Surrogate-model predictions

- Ba5Nb4O15(0001) [P-3m1] grown on AlF3(10-14) [R-3c]: ML-r²SCAN+rVV10 work of separation 0.58 J m⁻²
- PtAl(110) [P2_13] grown on ScPd3(110) [Pm-3m]: ML-r²SCAN+rVV10 work of separation 3.67 J m⁻²
- Cr5B3(101) [I4/mcm] grown on Co2MnGa(100) [Fm-3m]: ML-r²SCAN+rVV10 work of separation 5.65 J m⁻²
- GeF2(101) [P2_12_12_1] grown on BaTe3(100) [P-42_1m]: ML-r²SCAN+rVV10 work of separation 0.22 J m⁻²
- Bi(0001) [R-3m] grown on NiSi2(110) [Fm-3m]: ML-r²SCAN+rVV10 work of separation 0.65 J m⁻²
- Nb3Ge(111) [Pm-3n] grown on Bi2Te3(0001) [R-3m]: ML-r²SCAN+rVV10 (remark: this method failed a lab check: work of separation) work of separation 2.15 J m⁻²
- Pb2OClF(010) [Cmme] grown on CdSe(110) [F-43m]: ML-r²SCAN+rVV10 work of separation 0.35 J m⁻²
- Ni2Ge(001) [Pnma] grown on Sb2Te2Se(0001) [R-3m]: ML-r²SCAN+rVV10 (remark: this method failed a lab check: work of separation) work of separation 1.33 J m⁻²
- ScAl3(111) [Pm-3m] grown on BaNbO3(100) [Pm-3m]: ML-r²SCAN+rVV10 work of separation 1.77 J m⁻²
- NdS(100) [Fm-3m] grown on Ti4O5(100) [I4/m]: ML-r²SCAN+rVV10 work of separation 1.69 J m⁻²
- Pbam Ru5Si3(100) on Fd-3m Si(100): ML-r²SCAN+rVV10 (remark: this method failed a lab check: work of separation) work of separation 4.18 J m⁻²
- TaRu(101) [P4/mmm] grown on La2Si2O7(011) [P2_1/c]: ML-r²SCAN+rVV10 (remark: this method failed a lab check: work of separation) work of separation 1.54 J m⁻²
- Ca(111) [Fm-3m] grown on AlAs(110) [F-43m]: ML-r²SCAN+rVV10 (remark: this method failed a lab check: work of separation) work of separation 1.46 J m⁻²
- GeSb2Te4(0001) [R-3m] grown on KAuO2(001) [Pmmm]: ML-r²SCAN+rVV10 work of separation 0.24 J m⁻²
- PtSe2(0001) [P-3m1] grown on Ga(100) [Cmce]: ML-r²SCAN+rVV10 work of separation 0.58 J m⁻²
- Cu(111) [Fm-3m] grown on RbCl(100) [Fm-3m]: ML-r²SCAN+rVV10 (remark: this method failed a lab check: work of separation) work of separation 0.34 J m⁻²
- RuO2(110) [P4_2/mnm] grown on Ba2PbO4(110) [I4/mmm]: ML-r²SCAN+rVV10 (remark: this method failed a lab check: work of separation) work of separation 1.63 J m⁻²
- ZrGe2(010) [Cmcm] grown on YSi(010) [Cmcm]: ML-r²SCAN+rVV10 work of separation 2.47 J m⁻²
- Au(100) [Fm-3m] grown on GeSe(100) [Pnma]: ML-r²SCAN+rVV10 (remark: this method failed a lab check: work of separation) work of separation 1.14 J m⁻²
- VN(100) [Fm-3m] grown on TiO(201) [C2/m]: ML-r²SCAN+rVV10 work of separation 2.62 J m⁻²
- FePt(001) [P4/mmm] grown on W(100) [Pm-3n]: ML-r²SCAN+rVV10 work of separation 5.36 J m⁻²
- LaCu2(10-10) [P6/mmm] grown on Mo(111) [Im-3m]: ML-r²SCAN+rVV10 work of separation 3.8 J m⁻²
- Sr2SnS4(100) [Ama2] grown on RbSmS2(0001) [R-3m]: ML-r²SCAN+rVV10 work of separation 0.68 J m⁻²
- BP(110) [F-43m] grown on Ba3V2O8(01-12) [R-3m]: ML-r²SCAN+rVV10 work of separation 0.93 J m⁻²
- Tb2O2Te(103) [I4/mmm] grown on Bi2Te3(0001) [R-3m]: ML-r²SCAN+rVV10 work of separation 0.38 J m⁻²
- AuZn(100) [Pm-3m] grown on Mo2N(001) [I4_1/amd]: ML-r²SCAN+rVV10 work of separation 3.4 J m⁻²
- Ti3AlN(100) [Pm-3m] grown on AuBr(001) [P4_2/ncm]: ML-r²SCAN+rVV10 (remark: this method failed a lab check: work of separation) work of separation 1.39 J m⁻²
- Fm-3m HoS(100) on Pbam Ru5Si3(110): ML-r²SCAN+rVV10 work of separation 2.65 J m⁻²
- TaAs2(20-1) [C2/m] grown on TbHg(100) [Pm-3m]: ML-r²SCAN+rVV10 work of separation 2.9 J m⁻²
- Ni(111) on a SrO(001) (rock salt structure) substrate: ML-r²SCAN+rVV10 (remark: this method failed a lab check: a work of adhesion's change between two substrates) work of separation 1.13 J m⁻²
- TiAl3(001) [I4/mmm] grown on ZnSiAs2(100) [I-42d]: ML-r²SCAN+rVV10 (remark: this method failed a lab check: work of separation) work of separation 2 J m⁻²
- PtSe2(0001) [P-3m1] grown on TiTc(110) [Pm-3m]: ML-r²SCAN+rVV10 work of separation 2.16 J m⁻²